Output of a DFT surrogate for known or invented materials (not calculations).

With ML-DFT (r2SCAN), we obtain for ScAl₃ (R3̄m) an interband ε2 (2 eV) of 30.6.
With ML-DFT (r2SCAN), we obtain for BaSr7Zn8Ga16As8 (Imm2) an interband ε2 (2 eV) of 21.7.
With ML-DFT (r2SCAN), we obtain for Co3Ni (P4/mmm) an interband ε2 (2 eV) of 21.1.
With ML-DFT (r2SCAN), we obtain for HfScPt4Zn2 (P4/mmm) an interband ε2 (2 eV) of 15.4.